Estimates, from a fitted model

# ML-estimated θ_D [kelvin]
Ti3Al0.23Ge0.77, 420
InNiMn3 (P213), 350
Co1 S1 W1, 360
Pm2S3 (promethium(III) sulfide), 310
BaMn1.4Fe0.6As2, 260
Sb2Se0.5S2.5 (Pnma), 210
Ga1 Li1 Ru1 (Pnma), 320
Bi0.99Si0.01, 120
F2 O1 Sb2 Sr2 Zr2, 250
Fe6 Si5, 630
Sc0.8Hf0.2Al3, 520
Ga2 Mg1 Pt2 Zr1, 280
Cs0.21In0.98Si1.79Ga0.014, 290
Nb1 S2 Tl1, 190
Ca5 Sb4 (Cmce), 230
Ni3As2 (trinickel diarsenide), 320
Sn0.46In0.54Te, 170
AgNiVO4, 380
Lu1 Pb1 Sn1 (Pnma), 180
C1 Se2 Sn1, 170
Ba0.8415Y0.0085Ir4As12, 310
LiPd2As (Fm-3m), 220
Ir0.522Co0.058Rh0.36Se2, 240
Ag0.6Cd0.4 (P63/mmc), 200
Ni4 Sc3 Si4, 520
As2 Co2 Eu2 Mn1 O2, 260
CuCdO2, 340
Ba2 Cu1 Mn2 O2 Sb2, 240
Nb0.414Mo0.294Ti0.294Co1.998, 440
LaFeAsO0.96F0.04, 320
F2 S1 Sb2 Sr2 Zr2, 250
K2Al2P2HO10, 540